Predictions of a model fitted to DFT for real and hypothetical materials (not first-principles results):

formula	symmetry	theory	static relative permittivity
SiBr2Cl	C2/m, monoclinic	ML-r2SCANh	4.00
NaFe(CO4)F·2H2O	P2_1/m, monoclinic	ML-r2SCAN+U and HSE06	6.36
Ag3Mn(CO3)(PO4)	P2_1/m, monoclinic	ML-r2SCAN+U and HSE06	9.8
RbInC2F10	C2, monoclinic	ML-r2SCAN	5.02
AgBi5S8	F-43m	ML-r2SCAN	26.5
KNa3Au2Bi2	Pm	ML-r2SCAN+rVV10	20.2
calcium cyanate	R3c, rhombohedral	ML-HSE06	10.0
FrTaGeSeS5	Cmm2, orthorhombic	ML-r2SCANh	8.1
ordered CaSe0.75S0.25	P-43m, cubic	ML-r2SCANh	6.06
cadmium tantalum oxide Cd3Ta2O8	C2/c, monoclinic	ML-PBEsol+U	16.3
ordered K0.25Na0.75GaTe2	P2_1, monoclinic	ML-r2SCAN and r2SCAN+rVV10	10.6
CsSi3BP4	Pm	ML-r2SCAN	8.5
Tm6TiGe4Te12S6	C2/m, monoclinic	ML-r2SCAN and r2SCAN+rVV10	15.7
Sr3Cu3Sc4O12	I4/mcm	ML-r2SCAN and HSE06	21.4
CsKSb2O4	C2	ML-r2SCAN	9.0
Ga2Si3SnGe3	Cm, monoclinic	ML-r2SCAN	14.7
sodium cobalt oxide Na18Co5O15	I222, orthorhombic	ML-r2SCAN+U and HSE06	8.4
beryllium thallium gallium selenide Be2TlGaSe4	C2/c, monoclinic	ML-r2SCAN	19.8
La5Si3BiTeO14	Pmma	ML-r2SCAN+U	22.6
Y15CrO16(O2)8	P-1, triclinic	ML-r2SCAN0	13.8
Rb2SCl6	Pmc2_1, orthorhombic	ML-r2SCAN and r2SCAN+rVV10	6.41
strontium indium oxide Sr3In2O6	R-3c, rhombohedral	ML-r2SCANh	14.8
strontium yttrium scandium selenide SrY3Sc3Se10	Imm2, orthorhombic	ML-r2SCAN and r2SCAN+rVV10	18.1
calcium iron oxide Ca5FeO6	C2/m, monoclinic	ML-r2SCAN+U and PBEsol+U	19.0
NiSn(PO4)2	C2/m	ML-r2SCAN	7.7
Y3GaN4	P2/c	ML-r2SCAN	58.7
lanthanum titanium copper oxide La2Ti4Cu9O17	Cm, monoclinic	ML-r2SCAN+U and HSE06	24.6
Li2Se2B8·2H2O	P-1, triclinic	ML-r2SCAN and r2SCAN+rVV10	4.36
Cs3Ca2PaO6	C2/m	ML-r2SCAN	16.3
SrMo2(BiO4)3	P-1, triclinic	ML-r2SCAN+U and HSE06	27.3
potassium lithium aluminum oxide K4LiAlO4	Pbca, orthorhombic	ML-r2SCAN	8.5
Ba4BiSbO8	Cmmm, orthorhombic	ML-r2SCAN	30.6